P-3m1 Hf2N2S(01-11) on Pm-3m BaSnO3(110) was studied in ML-r2SCAN+rVV10 (remark: this method failed a lab check), where its work of separation equals 1.51 J/m².

the Ta2O5(111) [C2/c]/Lu2WO6(001) [P2/c] interface, fit 4 was studied in ML-r2SCAN+rVV10 (remark: this method failed a lab check), where its work of separation equals 2.07 J/m².

Within ML-r2SCAN+rVV10, the NbTe4(100) [P4/mcc]/GaAs(100) [F-43m] interface (remark: this method failed a lab check) is found to have a work of separation of 0.77 J/m².

the BaZnF4(110) [Cmc21]/Ta3N5(001) [Cmcm] interface was studied in ML-r2SCAN+rVV10 (remark: this method failed a lab check), where its work of separation equals 1.60 J/m².

Within ML-r2SCAN+rVV10, the NiF2(100) [P42/mnm]/CaSc2O4(100) [Pnma] interface (remark: this method failed a lab check) is found to have a work of separation of 1.01 J/m².

the AlAs(100) [F-43m]/RbH(100) [Fm-3m] interface was studied in ML-r2SCAN+rVV10 (remark: this method failed a lab check), where its work of separation equals 0.99 J/m².

Within ML-r2SCAN+rVV10, the BaMg2Sb2(0001) [P-3m1]/BaMoO4(001) [I41/a] interface (remark: this method failed a lab check) is found to have a work of separation of 0.77 J/m².

Within ML-r2SCAN+rVV10, Fd-3m ZnAl2O4(111) on Cmcm ScGe(001) (remark: this method failed a lab check) is found to have a work of separation of 2.69 J/m².

Within ML-r2SCAN+rVV10, the CuBr(110) [F-43m]/CoSb3(110) [Im-3] interface (remark: this method failed a lab check) is found to have a work of separation of 0.86 J/m².

Within ML-r2SCAN+rVV10, the Li2Te(111) [Fm-3m]/BP(110) [F-43m] interface (remark: this method failed a lab check) is found to have a work of separation of 0.36 J/m².

Within ML-r2SCAN+rVV10, the WN(10-10) [P-6m2]/K2O(111) [Fm-3m] interface (remark: this method failed a lab check) is found to have a work of separation of 0.61 J/m².

Within ML-r2SCAN+rVV10, the Ta2Se(001) [P4/nmm]/CdS(110) [F-43m] interface (remark: this method failed a lab check) is found to have a work of separation of 0.32 J/m².